Surrogate-model predictions

Crystal, Theory, Remark, Ideal work of separation [J m⁻²]
Fm-3m ErAs(100)/Fm-3m Rh2P(110) interface, ML-r2SCAN+rVV10, -, 2.01
P63/mmc Sr(10-10)/I4/mcm Ba3SiO5(001) interface, ML-r2SCAN+rVV10, this method failed a lab check: work of separation, 0.71
Fm-3m Co2MnSi(110) on Cmc21 Bi2SiO5(100), ML-r2SCAN+rVV10, this method failed a lab check: work of separation, 1.75
Pm-3m SrTl(110) on P63/mmc Tl(10-10), ML-r2SCAN+rVV10, -, 1.02